{"formula": "TcNCl₄", "sg": "Aea2", "case": "at 300 K", "xc": "ML-r²SCAN+rVV10", "phonon frequency below which 90% of the heat is carried [cm-1]": 150}
{"formula": "MnZrO3", "sg": "P-31m", "case": "at 300 K", "xc": "ML-r²SCAN+U", "phonon frequency below which 90% of the heat is carried [cm-1]": 207}
{"formula": "Ge8Se7S", "sg": "R-3", "case": "at 300 K", "xc": "ML-r²SCAN+rVV10", "phonon frequency below which 90% of the heat is carried [cm-1]": 83}
{"formula": "Ba₂AgSbO", "sg": "P2₁/m", "case": "at 300 K", "xc": "ML-r²SCAN+rVV10", "phonon frequency below which 90% of the heat is carried [cm-1]": 86}
{"formula": "Ga₅As₃Se₂Te", "sg": "Pmm2", "case": "at 300 K", "xc": "ML-r2SCAN", "phonon frequency below which 90% of the heat is carried [cm-1]": 102}
{"formula": "La₃InVS₇", "sg": "P6₃", "case": "at 300 K", "xc": "ML-r2SCAN", "phonon frequency below which 90% of the heat is carried [cm-1]": 85}
{"formula": "BaCaCe₂Br₁₂", "sg": "Pmma", "case": "at 300 K", "xc": "ML-r²SCAN+rVV10", "phonon frequency below which 90% of the heat is carried [cm-1]": 102}
{"formula": "Ba₅In₂Sb₆", "sg": "Pbam", "case": "at 300 K", "xc": "ML-r²SCAN+rVV10", "phonon frequency below which 90% of the heat is carried [cm-1]": 73.1}
{"formula": "Mg5(PO4)3Br", "sg": "C2/m", "case": "at 300 K", "xc": "ML-r2SCAN", "phonon frequency below which 90% of the heat is carried [cm-1]": 214}
{"formula": "ordered BeTe₀.₇₅S₀.₂₅", "sg": "P4̄m2", "case": "at 300 K", "xc": "ML-r2SCAN", "phonon frequency below which 90% of the heat is carried [cm-1]": 132}
{"formula": "NiCoP₂S₆", "sg": "Pc", "case": "at 300 K", "xc": "ML-r²SCAN+rVV10", "phonon frequency below which 90% of the heat is carried [cm-1]": 102}
{"formula": "TiB2O5", "sg": "P21/c", "case": "at 300 K", "xc": "ML-r2SCAN", "phonon frequency below which 90% of the heat is carried [cm-1]": 292}